Properties predicted by machine learning for materials that may not exist.

Calculations on P63/mmc Zn(0001) on a P21/c As2S3(010) substrate with ML-r2SCAN+rVV10 (remark: this method failed a lab check) yield a work of separation of 0.38 J/m2.

With ML-r2SCAN+rVV10, we obtain for P4/nmm LaSF(001) on a P63mc GaN(10-10) substrate (remark: this method failed a lab check) a work of separation of 1.09 J/m2.

Calculations on P-1 HfZrO4(001) [baddeleyite (001)] on P3221 SiO2(01-11) with ML-r2SCAN+rVV10 (remark: this method failed a lab check) yield a work of separation of 2.60 J/m2.

With ML-r2SCAN+rVV10, we obtain for Immm Rb2PtS2(001) on a Pnma MoO3(100) substrate (remark: this method failed a lab check) a work of separation of 0.76 J/m2.

Calculations on Pnma SnSe(100) on a P21/c SrNb2O6(011) substrate with ML-r2SCAN+rVV10 (remark: this method failed a lab check) yield a work of separation of 0.48 J/m2.

Calculations on Cmc21 K2Se3(110) on a Pnma MoO3(100) substrate with ML-r2SCAN+rVV10 (remark: this method failed a lab check) yield a work of separation of 0.36 J/m2.

With ML-r2SCAN+rVV10, we obtain for P-3m1 MgI2(0001) on a Cmc21 Al4CO4(010) substrate (remark: this method failed a lab check) a work of separation of 0.21 J/m2.

Calculations on I4/mmm Ca4As2O(001) on a P21/c Ba3As14(010) substrate with ML-r2SCAN+rVV10 (remark: this method failed a lab check) yield a work of separation of 0.49 J/m2.

Calculations on P63/mmc Ru(10-10) on Fm-3m PbSe(100) with ML-r2SCAN+rVV10 (remark: this method failed a lab check) yield a work of separation of 2.23 J/m2.

Calculations on F-43m ZnTe(110) on P21/c TaON(100) with ML-r2SCAN+rVV10 (remark: this method failed a lab check) yield a work of separation of 0.46 J/m2.

Calculations on P-4m2 AlInAs2(100) [zincblende (110)] on P-3m1 Co2AlSi2(11-20) with ML-r2SCAN+rVV10 (remark: this method failed a lab check) yield a work of separation of 1.96 J/m2.

With ML-r2SCAN+rVV10, we obtain for C2/m TiO(20-1) on a R-3m RbNdO2(0001) substrate (remark: this method failed a lab check) a work of separation of 0.28 J/m2.